- orthorhombic Y7Rh2Se2 [Imm2]: ML-r²SCAN reflectivity at 633 nm 45.7 %
- Sm2Zr3Ge4 [P21/c]: ML-r²SCAN reflectivity at 633 nm 45.8 %
- monoclinic AlTa6C3Se6 [C2/m]: ML-r²SCAN reflectivity at 633 nm 37.7 %
- CaCoNi [Imma]: ML-r²SCAN reflectivity at 633 nm 62.0 %
- orthorhombic TaNb2Au [Ama2]: ML-r²SCAN reflectivity at 633 nm 63.9 %
- La3Sc2RhTe3 [P-62m]: ML-r²SCAN reflectivity at 633 nm 33.0 %
- rhombohedral Cu4SbAs10 [R3m]: ML-r²SCAN reflectivity at 633 nm 46.4 %
- Zn2Si6Ge3Pt4 [Pnma]: ML-r²SCAN reflectivity at 633 nm 49.8 %
- orthorhombic CeGaSi2 [Cmcm]: ML-r²SCAN reflectivity at 633 nm 56.9 %
- Sn4Te3S [R-3m]: ML-r²SCAN reflectivity at 633 nm 71.3 %
- hexagonal AlGa2 [P63/mmc]: ML-r²SCAN reflectivity at 633 nm 91.6 %
- orthorhombic La3SnZn2 [Cmmm]: ML-r²SCAN reflectivity at 633 nm 58.3 %
- cubic Mo3GaAgN [P213]: ML-r²SCAN reflectivity at 633 nm 58.1 %
- trigonal Zr3TiAs2P2 [P3m1]: ML-r²SCAN reflectivity at 633 nm 49.4 %
- Rh3Te2 [Ibam]: ML-r²SCAN reflectivity at 633 nm 56.6 %
- hexagonal Sr3V4P2 [P-62m]: ML-r²SCAN reflectivity at 633 nm 43.3 %
- Cu2Au3Ti2 [C2/m]: ML-r²SCAN reflectivity at 633 nm 53.0 %
- Y2Ni5Zn12 [R-3m]: ML-r²SCAN reflectivity at 633 nm 60.6 %
- PrAlSi4Pd4 [P2/c]: ML-r²SCAN reflectivity at 633 nm 49.7 %
- La2Ga3Si [Pmm2]: ML-r²SCAN reflectivity at 633 nm 50.7 %
- hexagonal Hf3Mo4Sn2 [P-62m]: ML-r²SCAN reflectivity at 633 nm 55.0 %
- tetragonal CdMn7Co12 [I4/mmm]: ML-r²SCAN+U reflectivity at 633 nm 53.7 %
- monoclinic Sr2LaAl3Au6 [Cc]: ML-r²SCAN reflectivity at 633 nm 59.9 %
- SrIr2Ga2 [P4/nmm]: ML-r²SCAN reflectivity at 633 nm 58.2 %